Calculated results with some random noise added

approximate HSE run on 2H-aluminum nitride, nitrogen monovacancy paired with silicon at the aluminum position (remark: Si_Al–v_N(-4) may not be converged) finished: binding energy (positive if they attract) (Si_Al(-1) + v_N(-2) + e⁻ → Si_Al–v_N(-4)) = 2.38 eV
approximate HSE run on 4H-silicon carbide (P63mc), oxygen interstitial paired with oxygen at the carbon position finished: binding energy (positive if they attract) (between neutral defects) = 4.55 eV